Machine-learning estimates, not calculations

tetragonal ZrAl3(001)/hexagonal Ta2AlC(0001) was studied in estimated r2SCAN+rVV10, where its separation work equals 4.32 J/m^2.